# Values estimated by a neural network for materials that may not exist

B₄O₉Sc₂ in Pbam / ML-r2SCANh / static ε_r 9